At the ML-r2SCAN with HSE06 band edges level, ZrSi on top of AlGaN2(0001) (remark: this method failed a lab check) shows a barrier height Φ_Bn of 1.42 eV.

According to ML-r2SCAN with HSE06 band edges, PtZn on top of AlN(10-10) (remark: this method failed a lab check) has a barrier height Φ_Bn of 3.23 eV.

At the ML-r2SCAN with HSE06 band edges level, VIr on top of AlP(001) (remark: this method failed a lab check) shows a barrier height Φ_Bn of 0.70 eV.

According to ML-r2SCAN with HSE06 band edges, CuTe on top of AlGaSb2(110) (remark: this method failed a lab check) has a barrier height Φ_Bn of 0.52 eV.